{"compound": "Cd5OS4", "space_group": "I-4m2", "system": "antisite S on the O sublattice", "method": "ML-DFT-HSE06", "remark": "further charges may be stable", "(+1/0) level relative to the valence band maximum [eV]": 0.1}
{"compound": "Rb2Mg3Ti2CoI14", "space_group": "P-1", "method": "ML-r2SCAN+U+rVV10", "effective hole mass [m_0]": 7}
{"compound": "Au5SnSi", "space_group": "P4/mmm", "system": "(112) surface", "method": "ML-DFT-r2SCAN", "E_vac − E_F [eV]": 4.8}
{"compound": "YTe", "space_group": "Fm-3m", "method": "ML-r2SCAN+rVV10, quasi-harmonic to first order", "direction-averaged linear expansion coefficient α_L(300 K) computed with the r2SCAN functional [ppm/K]": 14}
{"compound": "Ca16Mg7WBi16", "space_group": "P1", "method": "ML-r2SCAN+rVV10", "r2SCAN-BTE orientationally averaged lattice thermal conductivity at 300 K in the isotopically pure limit [W m-1 K-1]": 1.0}
{"compound": "Ba10Mg10Ta5Si5Sn3", "space_group": "P-6m2", "method": "ML-PBEsol + SOC", "bulk resistivity at room temperature [μΩ cm]": 135}
{"compound": "BaSnF6", "space_group": "R-3", "system": "F self-interstitial", "method": "ML-DFT-HSE06", "remark": "further charges may be stable", "(0/-1) level relative to the valence band maximum [eV]": 2.8}
{"compound": "NiCu2Al2", "space_group": "C2/c", "method": "ML-DFT-r2SCAN", "modulus of rigidity (G) [GPa]": 59}
{"compound": "orthorhombic GeF2(100) deposited on hexagonal Cr2AlC(10-10), fit 3", "method": "ML-r2SCAN+rVV10", "remark": "this method failed a lab check", "work of interfacial separation [J m-2]": 0.9}
{"compound": "Zn16Ag5SbTe14S6", "space_group": "P-1", "system": "T = 300 K", "method": "ML-r2SCAN+rVV10", "isotopically pure lattice thermal conductivity [W m-1 K-1]": 1.0}
{"compound": "Ta2C(110) slab", "space_group": "Pbcn", "method": "ML-DFT-r2SCAN", "E_vac − E_F [eV]": 3.7}
{"compound": "LaScCu2", "space_group": "P4/mmm", "method": "ML-DFT-r2SCAN", "plasma frequency ω_p [eV]": 4.7}